RuNi5AlMg11O20 in #1 (evaluated at temperature T = 300 K) was studied in ML-r2SCAN+U, where its phononic thermal diffusivity equals 3.59 mm²/s.